| formula | functional | electron barrier [eV] |
|---|---|---|
| CaF2 (111) (fluorite structure)–RuAl (110) interface | ML-r2SCAN+rVV10 with HSE06 band edges | 3.60 |
| BaF2 (111) (fluorite structure)–In (101) interface | ML-r2SCAN+rVV10 with HSE06 band edges | 3.01 |
| Zn(0001) on ThO2(110) (fluorite structure) | ML-r2SCAN+rVV10 with HSE06 band edges | 2.75 |
| Y2SiO5 (001) (X2 oxyorthosilicate structure)–Cu (111) interface | ML-r2SCAN+rVV10 with HSE06 band edges | 3.39 |
| KBr (001) (rock salt structure)–Re (0001) interface | ML-r2SCAN+rVV10 with HSE06 band edges | 2.25 |
| Ta3N5 (110) (pseudobrookite structure)–AgMg (110) interface | ML-r2SCAN+rVV10 with HSE06 band edges | 0.24 |
| SrF2 (111) (fluorite structure)–Tl (0001) interface | ML-r2SCAN+rVV10 with HSE06 band edges | 3.02 |
| Sn-terminated CaSnO3 (010) (orthorhombic perovskite structure)–CuZn (110) interface | ML-r2SCAN+rVV10 with HSE06 band edges | 1.32 |